Surrogate-model predictions

According to ML-estimated HSE06, Mg on Al's site next to Ta on Al's site in alpha-Al2O3 [R-3c] has an E_bind (positive = bound) for (Mg_Al-Ta_Al)[1+] formed from Mg_Al[1−] + Ta_Al[2+] of 1.01 eV. At the ML-predicted HSE06 level, interstitial C next to interstitial Cl in wurtzite GaN [P63mc] (remark: shallow levels aren't counted) shows an ε(0/1−) − E_v of 2.81 eV. At the ML-HSE06 level, a complex of S replacing O and Y replacing Hf (S_O–Y_Hf) in monoclinic hafnium(IV) oxide (remark: shallow levels aren't counted) shows an E_c − ε(3+/1+) of 3.99 eV. At the ML-predicted HSE06 level, a complex of Mg replacing In and Mn replacing In (Mg_In–Mn_In) in bixbyite diindium trioxide (remark: shallow levels aren't counted) shows an ε(1+/0) − E_v of 0.95 eV.